Surrogate-model predictions

Within ML-predicted HSE06, the complex formed by Li at an interstitial site and a Mg-on-B substitution in zinc-blende BN is found to have a binding energy (positive if they attract) (Mg_B(-1) + Li_i(+1) → Mg_B–Li_i(0)) of 1.48 eV.

The complex formed by a Sn-on-Si substitution and a Sc-on-Si substitution in sinoite (Si2N2O) was studied in estimated HSE06, where its binding energy (positive if they attract) (Sc_Si(-1) + Sn_Si(-2) → Sc_Si–Sn_Si(-3)) equals -0.9 eV.

Within ML-predicted HSE06, a vacancy of Al next to interstitial Cr in α-Al2O3 (space group R-3c) is found to have a binding energy (positive if they attract) (v_Al(-2) + Cr_i(+3) → v_Al–Cr_i(+1)) of 4.9 eV.

The complex formed by a Ti-on-Ga substitution and a C-on-Ga substitution in GaAs (gallium arsenide) was studied in ML-predicted HSE06, where its binding energy (positive if they attract) (C_Ga(+1) + Ti_Ga(+1) → C_Ga–Ti_Ga(+2)) equals -0.14 eV.

Within ML-HSE06, Mg on Hf's site next to interstitial F in HfZrO4 (space group Pc) (an ordered alloy) is found to have a binding energy (positive if they attract) (Mg_Hf(-1) + F_i(0) → Mg_Hf–F_i(-1)) of 1.39 eV.

Within surrogate HSE06, Ca on In's site next to Mn on In's site in bixbyite In2O3 (space group Ia-3) is found to have a binding energy (positive if they attract) (Ca_In(-1) + Mn_In(+1) → Ca_In–Mn_In(0)) of 0.62 eV.

Within estimated HSE06, the complex formed by an O self-interstitial and a K-on-Si substitution in alpha-quartz SiO2 (space group P3_221, trigonal) is found to have a binding energy (positive if they attract) (K_Si(-3) + O_i(-2) → K_Si–O_i(-5)) of -1.99 eV.

Ge on Ga's site next to Mg on In's site in InGaZnO4 (space group P2/m) (an ordered alloy) was studied in estimated HSE06, where its binding energy (positive if they attract) (Fermi level at the conduction band's bottom) equals 0.33 eV.

Within surrogate HSE06, the complex formed by an O self-interstitial and a Be-on-Zr substitution in monoclinic ZrO2 is found to have a binding energy (positive if they attract) (Fermi level at the conduction band's bottom) of -0.22 eV.

Within surrogate HSE06, the complex formed by a W-on-La substitution and a Sb-on-La substitution in hexagonal La2O3 (space group P-3m1, trigonal) is found to have a binding energy (positive if they attract) (Sb_La(0) + W_La(+1) → Sb_La–W_La(+1)) of 0.59 eV.

The complex formed by a Fe-on-Sn substitution and a C-on-Sn substitution in romarchite (SnO) was studied in surrogate HSE06, where its binding energy (positive if they attract) (C_Sn(0) + Fe_Sn(+1) → C_Sn–Fe_Sn(+1)) equals 0.26 eV.

The complex formed by vanadium at an interstitial site and F at an interstitial site in Si was studied in estimated HSE06, where its binding energy (positive if they attract) (Fermi level at mid-gap) equals 0.94 eV.

Within ML-predicted HSE06, the complex formed by a N self-interstitial and a Sc-on-Ga substitution in GaN (gallium nitride) is found to have a binding energy (positive if they attract) (Sc_Ga(0) + N_i(-1) → Sc_Ga–N_i(-1)) of 0.68 eV.

The complex formed by Be at an interstitial site and a Ti-on-Ga substitution in beta-Ga2O3 (space group C2/m, monoclinic) was studied in ML-predicted HSE06, where its binding energy (positive if they attract) (between neutral defects) equals 0.09 eV.

The complex formed by Co at an interstitial site and a La-on-Al substitution in AlN (aluminum nitride) was studied in ML-HSE06, where its binding energy (positive if they attract) (Fermi level at the valence band's top) equals -0.12 eV.

Within ML-HSE06, In on Mo's site next to P on S's site in 2H-MoS2 (space group P63/mmc) is found to have a binding energy (positive if they attract) (Fermi level at mid-gap) of -0.62 eV.

Within ML-predicted HSE06, a vacancy of Si next to interstitial Mn in beta-Si3N4 (space group P63/m) is found to have a binding energy (positive if they attract) (v_Si(-2) + Mn_i(+2) → v_Si–Mn_i(0)) of 5.8 eV.

Within estimated HSE06, the complex formed by a Se-on-P substitution and a Nb-on-In substitution in InP (indium phosphide) is found to have a binding energy (positive if they attract) (between neutral defects) of 0.31 eV.

The complex formed by K at an interstitial site and a Sn-on-Zn substitution in sphalerite (ZnS) was studied in ML-predicted HSE06, where its binding energy (positive if they attract) (Sn_Zn(0) + K_i(-1) → Sn_Zn–K_i(-1)) equals 1.1 eV.

Within ML-HSE06, the complex formed by N at an interstitial site and a Mn-on-Si substitution in zircon-type ZrSiO4 is found to have a binding energy (positive if they attract) (between neutral defects) of 1.31 eV.

The complex formed by a Zn-on-Hf substitution and a Sr-on-Si substitution in hafnon (HfSiO4) was studied in ML-HSE06, where its binding energy (positive if they attract) (Fermi level at the valence band's top) equals 1.24 eV.

The complex formed by Na at an interstitial site and a C-on-O substitution in monoclinic HfO2 was studied in surrogate HSE06, where its binding energy (positive if they attract) (between neutral defects) equals 3.25 eV.

Within surrogate HSE06, Cl on Si's site next to Ti on Si's site in 4H-SiC (space group P63mc) is found to have a binding energy (positive if they attract) (Cl_Si(+3) + Ti_Si(0) → Cl_Si–Ti_Si(+3)) of 0.13 eV.

Within ML-predicted HSE06, the complex formed by P on a lattice site and Hf on a lattice site in Ge is found to have a binding energy (positive if they attract) (Fermi level at mid-gap) of 0.35 eV.

Within surrogate HSE06, the complex formed by a N-on-Sb substitution and a Cd-on-Ga substitution in GaSb (gallium antimonide) is found to have a binding energy (positive if they attract) (Cd_Ga(-1) + N_Sb(0) → Cd_Ga–N_Sb(-1)) of 0.53 eV.

Ni on Y's site next to Ti on Y's site in cubic Y2O3 (space group Ia-3) was studied in ML-predicted HSE06, where its binding energy (positive if they attract) (Fermi level at the conduction band's bottom) equals -0.2 eV.

Within surrogate HSE06, the complex formed by a Hf-on-Sc substitution and a Hf-on-Sc substitution in cubic Sc2O3 (space group Ia-3, cubic) is found to have a binding energy (positive if they attract) (Hf_Sc(-1) + Hf_Sc(-1) → Hf_Sc–Hf_Sc(-2)) of 0.2 eV.

Within ML-estimated HSE06, the complex formed by a S-on-Ge substitution and a C-on-Si substitution in zinc-blende SiGe (space group F-43m, cubic) (ordered alloy structure) is found to have a binding energy (positive if they attract) (Fermi level at the valence band's top) of -0.08 eV.

The complex formed by a Li-on-In substitution and an Ag-on-Ga substitution in CuAu-I ordered InGaAs2 (space group P-4m2, tetragonal) (ordered alloy structure) was studied in ML-predicted HSE06, where its binding energy (positive if they attract) (Ag_Ga(-1) + Li_In(-1) → Ag_Ga–Li_In(-2)) equals 0.24 eV.

Within surrogate HSE06, Na on Cu's site next to Sn on Cu's site in Cu2O (space group Pn-3m) is found to have a binding energy (positive if they attract) (between neutral defects) of 0.13 eV.

The complex formed by Co at an interstitial site and a Zn-on-La substitution in rhombohedral perovskite LaAlO3 was studied in estimated HSE06, where its binding energy (positive if they attract) (between neutral defects) equals 4.93 eV.

Within estimated HSE06, the complex formed by an O vacancy and a Ge-on-Sn substitution in rutile SnO2 is found to have a binding energy (positive if they attract) (Ge_Sn(0) + v_O(+2) → Ge_Sn–v_O(+2)) of 0.45 eV.